Estimates for ideal, clean interfaces

estimated r2SCAN+rVV10 gives the MgF2(100) (rutile type)/Pb(111) interface (remark: this method failed a lab check: a work of adhesion's change between two substrates) a work of separation W_sep of 0.29 J/m2.
estimated r2SCAN+rVV10 gives the V3Sb(100) (Pm-3n)/SrTl(111) (Pm-3m) interface a work of separation W_sep of 2.1 J/m2.
estimated r2SCAN+rVV10 predicts that the ZnSb2O6(100) (P4_2/mnm)/NaF(100) (Fm-3m) interface has a work of separation W_sep of 0.28 J/m2.
estimated r2SCAN+rVV10 gives the In(001) (I4/mmm)/Si2CN4(100) (Aea2) interface (remark: this method failed a lab check: work of separation) a work of separation W_sep of 0.96 J/m2.
estimated r2SCAN+rVV10 gives the Rb2PtCl6(110) (Fm-3m)/InSe(0001) (P6_3/mmc) interface a work of separation W_sep of 0.14 J/m2.
estimated r2SCAN+rVV10 gives Fm-3m PtIn2(110) on Pnma MoO3(100) (remark: this method failed a lab check: work of separation) a work of separation W_sep of 0.75 J/m2.
estimated r2SCAN+rVV10 gives the Ag2BaSnSe4(010) (I222)/As2Te3(001) (C2/m) interface a work of separation W_sep of 0.26 J/m2.
estimated r2SCAN+rVV10 gives the Pd2Si(10-10) (P-62m)/Cu15Si4(100) (I-43d) interface a work of separation W_sep of 2.9 J/m2.
estimated r2SCAN+rVV10 gives the ZrC(001) (rock salt type)/K(110) interface (remark: this method has passed no lab check, and failed one on pairs that react) a work of separation W_sep of 0.59 J/m2.
estimated r2SCAN+rVV10 predicts that I4/mmm Pt2Si(100) on Pm-3m VIr3(100) has a work of separation W_sep of 4.82 J/m2.
estimated r2SCAN+rVV10 predicts that the TaB2(0001) (P6/mmm)/RbHoS2(0001) (R-3m) interface (remark: this method failed a lab check: work of separation) has a work of separation W_sep of 0.42 J/m2.
estimated r2SCAN+rVV10 gives the NbN(10-11) (P-6m2)/Ta3N5(110) (Cmcm) interface (remark: this method failed a lab check: work of separation) a work of separation W_sep of 2.86 J/m2.
estimated r2SCAN+rVV10 predicts that Pbcn BiVO4(001) on R-3m RbTbSe2(10-14) has a work of separation W_sep of 0.61 J/m2.
estimated r2SCAN+rVV10 predicts that Pnma MoO3(100) on I4/m XeIF7(001) has a work of separation W_sep of 0.09 J/m2.
estimated r2SCAN+rVV10 predicts that the CuInS2(110) (I-42d)/Si3N4(10-10) (P31c) interface has a work of separation W_sep of 1.77 J/m2.
estimated r2SCAN+rVV10 predicts that the IrGe4(10-11) (P3_121)/Sc3InN(100) (Pm-3m) interface has a work of separation W_sep of 2.62 J/m2.
estimated r2SCAN+rVV10 gives R-3m AgScO2(0001) on R-3m Ge4As2Te7(0001) a work of separation W_sep of 1.08 J/m2.
estimated r2SCAN+rVV10 gives the TiIr3(110) (Pm-3m)/Si(110) (Fd-3m) interface (remark: this method failed a lab check: work of separation) a work of separation W_sep of 5.04 J/m2.
estimated r2SCAN+rVV10 predicts that the IrSi(101) (Pnma)/ZrC(100) (Fm-3m) interface has a work of separation W_sep of 3.02 J/m2.
estimated r2SCAN+rVV10 gives the MoO2(10-1) (P2_1/c)/SiS2(100) (Ibam) interface (remark: this method failed a lab check: work of separation) a work of separation W_sep of 0.19 J/m2.
estimated r2SCAN+rVV10 predicts that the ZnO2H2(001) (P2_12_12_1)/SiO2(001) (I-42d) interface has a work of separation W_sep of 2.9 J/m2.
estimated r2SCAN+rVV10 gives the B-terminated HfB2(0001) (aluminium diboride type)/Y(0001) interface (remark: this method has passed no lab check, and failed one on pairs that react) a work of separation W_sep of 5.27 J/m2.
estimated r2SCAN+rVV10 gives the Na2O(111) (Fm-3m)/RbHoO2(10-14) (R-3m) interface a work of separation W_sep of 0.57 J/m2.
estimated r2SCAN+rVV10 gives the YB2(11-20) (P6/mmm)/ZrMo2(100) (Fd-3m) interface a work of separation W_sep of 3.82 J/m2.
estimated r2SCAN+rVV10 predicts that the YAg(100) (Pm-3m)/YCu5(10-10) (P6/mmm) interface has a work of separation W_sep of 3.01 J/m2.
estimated r2SCAN+rVV10 predicts that the TiC(100) (Fm-3m)/FeGa3(101) (P4_2/mnm) interface (remark: this method failed a lab check: work of separation) has a work of separation W_sep of 2.13 J/m2.
estimated r2SCAN+rVV10 gives the Nb3Sn(100) (Pm-3n)/Mg(0001) (P6_3/mmc) interface a work of separation W_sep of 2.06 J/m2.
estimated r2SCAN+rVV10 predicts that the Hf3AlN(001) (Cmcm)/TiRe(110) (Pm-3m) interface has a work of separation W_sep of 4.08 J/m2.
estimated r2SCAN+rVV10 predicts that Pnma TiSi(001) on Im-3m Nb(100) has a work of separation W_sep of 3.9 J/m2.
estimated r2SCAN+rVV10 predicts that the AlTi4N3(0001) (P6_3/mmc)/Rh(111) (Fm-3m) interface has a work of separation W_sep of 6.23 J/m2.
estimated r2SCAN+rVV10 gives the Cu(100) (Fm-3m)/NdCuS2(001) (P2_1/c) interface (remark: this method failed a lab check: work of separation) a work of separation W_sep of 1.3 J/m2.
estimated r2SCAN+rVV10 gives the Ag2MoO4(110) (Fd-3m)/LaAlO3(11-20) (R-3c) interface a work of separation W_sep of 1.23 J/m2.